According to ML-r2SCAN, Y5Hf5Zn3In2Ga5 (space group Cmmm) has a density of states at the Fermi level of 0.52 per eV per atom.

At the ML-r2SCAN level, Ca5NbZnCo2Pd2 (space group R3m, #160) shows a density of states at the Fermi level of 0.50 per eV per atom.

According to ML-r2SCAN, Ta5Nb6Rh (space group Cmmm) has a density of states at the Fermi level of 1.0 per eV per atom.

According to ML-r2SCAN, Fe3Rh2Sn6 intermetallic (space group P-1, #2) has a density of states at the Fermi level of 0.43 per eV per atom.

At the ML-r2SCAN level, Ba5MgGa4 intermetallic (space group P4/mmm, #123) shows a density of states at the Fermi level of 0.63 per eV per atom.

At the ML-r2SCAN level, Sm4V3Co7Si2Rh6 (space group C2/m, #12) shows a density of states at the Fermi level of 0.54 per eV per atom.

According to ML-r2SCAN, Nb14RhSn intermetallic (space group F-43m, #216) has a density of states at the Fermi level of 1.0 per eV per atom.

At the ML-r2SCAN level, WCo3B4 (space group Pm) shows a density of states at the Fermi level of 0.42 per eV per atom.

According to ML-r2SCAN, La8CoIr2 intermetallic (space group C2/m, #12) has a density of states at the Fermi level of 0.9 per eV per atom.

At the ML-r2SCAN level, VY5Ru6 intermetallic (space group C2/m, #12) shows a density of states at the Fermi level of 0.54 per eV per atom.

At the ML-r2SCAN level, manganese barium silicide (Mn2BaSi) (space group P4/mmm, #123) shows a density of states at the Fermi level of 0.41 per eV per atom.

At the ML-r2SCAN+rVV10 level, Se2PTe4 (space group C2/m) shows a density of states at the Fermi level of 0.34 per eV per atom.

According to ML-r2SCAN, VO5Cu6 (space group Cmmm, #65) has a density of states at the Fermi level of 0.19 per eV per atom.

According to ML-r2SCAN+rVV10, palladium titanium selenide (Pd2TiSe6) (space group Cmc2_1, #36) has a density of states at the Fermi level of 0.24 per eV per atom.

According to ML-r2SCAN, Ti3Pt2Zn9 (space group Immm) has a density of states at the Fermi level of 0.43 per eV per atom.

At the ML-r2SCAN level, CrRh4 intermetallic (space group I4/m, #87) shows a density of states at the Fermi level of 1.0 per eV per atom.

At the ML-r2SCAN level, Zr2Ir4Cu3 intermetallic (space group C2/m, #12) shows a density of states at the Fermi level of 0.59 per eV per atom.

According to ML-r2SCAN, MgHfAuIn intermetallic (space group P4mm, #99) has a density of states at the Fermi level of 0.49 per eV per atom.

According to ML-r2SCAN, ZrNi2Rh (space group P4/mmm) has a density of states at the Fermi level of 0.64 per eV per atom.

According to ML-r2SCAN, Cu8ZnIn2 (space group C2/m) has a density of states at the Fermi level of 0.26 per eV per atom.

At the ML-r2SCAN level, YPt4Al3 intermetallic (space group R-3m, #166) shows a density of states at the Fermi level of 0.24 per eV per atom.

According to ML-r2SCAN+rVV10, barium calcium europium arsenide (BaCaEu2As2) (space group Pbcm, #57) has a density of states at the Fermi level of 0.12 per eV per atom.

According to ML-r2SCAN, yttrium rhodium oxide (Y4Rh2O) (space group Pmm2, #25) has a density of states at the Fermi level of 0.50 per eV per atom.

At the ML-r2SCAN level, Ca6TiMn5 intermetallic (space group Cmmm, #65) shows a density of states at the Fermi level of 0.70 per eV per atom.